Estimates from a network trained on simulations for real and hypothetical materials (not calculations)

When AlZr₁₂Sn₂RuO₃₂ (space group Fmm2, orthorhombic) is calculated with ML-r2SCAN, the hole polaron binding is 301 meV. When AgScZrS₄ (space group Imma, orthorhombic) is calculated with ML-r2SCAN+rVV10 and r2SCAN, the hole polaron binding is 39 meV. We ran ML-r2SCAN+rVV10 and r2SCAN on BaSb₂Se₄ (space group Cc, monoclinic) and found that its hole polaron binding is 31 meV. We ran ML-r2SCAN on La3AgGeSe7 (space group P63) and found that its hole polaron binding is 36 meV.